# Machine-learning estimates for real and hypothetical materials (not first-principles results)

When the point defect V_Hf^{0} in Ti2HfN4 (#63) is calculated with ML-r²SCAN, the total magnetic moment change ΔM upon vacancy formation is -0.005 μ_B.

When the point defect V_O^{0} in Ir3In3O11 (#201) is calculated with ML-r²SCAN, the total magnetic moment change ΔM upon vacancy formation is 0.014 μ_B.

When the point defect V_C^{0} in Mo2U2C3 (#12) is calculated with ML-r²SCAN, the total magnetic moment change ΔM upon vacancy formation is 0.419 μ_B.

We ran ML-r²SCAN on the point defect V_Se^{0} in AlNdRaBaSe5 (#69) (remark: 4f moments left out) and found that its total magnetic moment change ΔM upon vacancy formation is 0.006 μ_B.